Read every value below as a machine-learned estimate of what the stated method would give, not as a calculation or measurement. Some random noise has been added.

For a single Te atom replacing S paired with a single Se atom replacing S at nearest-neighbour distance in monolayer WS2, the binding energy (energy released when two neutral defects form a neutral pair) expected from ML-estimated HSE06 is about 0.70 eV.
Estimated pairwise binding energy for one S atom in place of a host P atom in the first coordination shell of a single Se atom replacing P in GaP (remark: all defects neutral) (ML-estimated HSE06): 0.7 eV.
Note that the ML-estimated HSE06 binding energy (separated minus paired, all defects neutral) for the 1NN complex of a single C atom replacing O with the Mo interstitial in rhombohedral LaAlO3 is about 5.6 eV.
The pair stabilization energy (energy saved by combining two neutral defects into a neutral complex) for substitutional Mg on the Ga site directly beside the Pt interstitial in zinc-blende GaAs, according to ML-estimated HSE06, is 1.9 eV.
Applied to the Re-on-Mo substitution adjacent to the P-on-S substitution in MoS2 (P63/mmc), ML-estimated HSE06 gives the defect-pair binding energy (all species neutral, positive for attraction) as 0.5 eV.
For Te substituting for S as a nearest neighbour of a single Au adatom in monolayer WS2, the ML-estimated HSE06 association energy (energy released on pairing, with all species neutral) is 0.17 eV.
Note on the 1NN complex of the Ga-on-Y substitution with one N atom in place of a host O atom in bixbyite Y2O3: binding energy (neutral pair relative to its separate neutral parts, positive if bound) with ML-estimated HSE06 is 0.7 eV.
The ML-estimated HSE06 number for the pairwise binding energy of the nearest-neighbour pair of the Al_Ca substitutional defect and a vacant Ca site in CaF2 (Fm-3m) (remark: all defects neutral) is 6.60 eV.
Turning to interstitial Ag and the Si_Ge substitutional defect in adjacent positions in the quartz-type GeO2 lattice, the ML-estimated HSE06 pair binding energy (energy of the isolated neutral defects minus that of the neutral pair) amounts to 0.7 eV.
Q: What is the ML-estimated HSE06 pairwise binding energy for cuprite Cu2O with the P-on-O substitution sitting right next to the V_Cu defect (remark: all defects neutral)? A: 0.40 eV.
Going by ML-estimated HSE06, the pair binding energy (neutral charge states, negative if unbound) for Na substituting for Ga with an extra Ta atom between lattice sites as its nearest neighbour in GaN (P63mc) should be 5.47 eV.
Using ML-estimated HSE06, we find that the pairing energy (isolated neutral defects minus neutral pair, positive if bound) for a complex of substitutional Cl on the O site and C substituting for O at nearest-neighbour separation in Cu2O (Pn-3m) is 1.9 eV.
For a single Ba atom replacing Si adjacent to one H atom in an interstitial position in 4H-SiC, the ML-estimated HSE06 defect-pair binding energy (all species neutral, positive for attraction) is 2.4 eV.
The ML-estimated HSE06 prediction for the pair stabilization energy (energy saved by combining two neutral defects into a neutral complex) of the Se-on-O substitution next to Co on the Be sublattice in wurtzite BeO is 1.48 eV.
